Crystal, Symmetry, Functional, Conduction spin splitting [meV]
CsSnP, I4/mmm, ML-r2SCAN with spin–orbit coupling, 0.0